{"formula": "CaMg3SiN4", "sg": "I41/a", "case": "phosphorus-for-silicon substitution, defect formation energy minimized over growth conditions", "xc": "ML-r2SCAN with HSE06 band edges", "remark": "further charges may be stable", "formation energy with Fermi level in mid gap [eV]": -0.40}
{"formula": "Ba10Zn3Cr5N18", "sg": "P-1", "case": "oxygen-for-nitrogen substitution, defect formation energy minimized over growth conditions", "xc": "ML-r2SCAN with HSE06 band edges", "remark": "further charges may be stable", "formation energy with Fermi level in mid gap [eV]": 0.54}
{"formula": "HgZnSe2", "sg": "Pna21", "case": "fluorine-for-selenium substitution, defect formation energy minimized over growth conditions", "xc": "ML-r2SCAN with HSE06 band edges", "remark": "further charges may be stable", "formation energy with Fermi level in mid gap [eV]": 0.76}
{"formula": "(110)-oriented CdZn26O27 surface", "sg": "F-43m", "xc": "ML-DFT-r2SCAN", "ionization energy [eV]": 6.07}
{"formula": "NaNdBe2F8", "sg": "P21", "case": "(102) surface", "xc": "ML-DFT-r2SCAN", "remark": "4f levels left out", "ionization energy [eV]": 9.02}
{"formula": "Sr2Ge6O11N2", "sg": "Cm", "xc": "ML-r2SCANh", "static dielectric constant": 11.3}
{"formula": "amorphous Si15Ga8S77", "xc": "ML-r2SCAN+D3", "remark": "a learned potential made the glass", "formation energy [eV/atom]": -0.35}
{"formula": "In in the Au matrix (T = 600 K)", "xc": "ML-DFT-r2SCAN", "free energy of segregation to grain boundaries [eV]": -0.25}